Task: estimate the ML-DFT (r2SCAN) result for BiF7Pb (space group #4).
Answer: ε_s 14

Task: estimate the ML-hybrid DFT (HSE06) result for Sn2H3CPO3Cl2 (space group P-1).
Answer: ε_s 12

Q: What does ML-r²SCAN+U, with HSE06's ε∞ give for Mg30NiO32Y (space group #123)?
A: The ε_s is 10.

Task: estimate the ML-DFT (PBEsol) result for O16Sb3ScTaY3 (space group #166).
Answer: ε_s 24